Estimates, from a fitted model

For each compound: ML-estimated E_g [eV]; ML-estimated enthalpy of formation from the elements [eV per atom]
ZnTa2P2O11, 4.41 -2.7
HoFe0.82Cr0.18O3, 2.00 -2.9
Cd2SnGeAs4, 0.38 -0.13
Cs2TeS2 [Cmc21, no. 36], 1.83 -1.0
Cr0.0485Fe0.9215Bi1.98O4, 1.79 -1.4
In0.973Te0.25Se0.75, 1.04 -0.52
Mg3Sr6Mo5Cl8O20, 3.92 -2.6
InP0.38Sb0.62, 0.38 -0.21
EuBaGeSe4, 2.06 -1.5
Al0.81In0.19P, 2.41 -0.70
KCoC4O8, 3.56 -1.5
Gd0.85Dy0.15VO4, 3.67 -3.2
Rb3CrS2, 1.69 -1.1
Cs4HgTe0.06HSe3.94O0.5, 1.74 -1.0
Sr3Cu2(BrO2)2, 1.47 -2.2
K2SnF6 [P21/c], 7.44 -3.0